formula  symmetry  theory  result
ZrTiV  No. 129  ML-r²SCAN  permittivity at 633 nm (ε1) -0.3
Rh(111) on B-ended TaB2(0001) (aluminium diboride structure)  -  ML-r2SCAN+rVV10  spacing 1.86 Å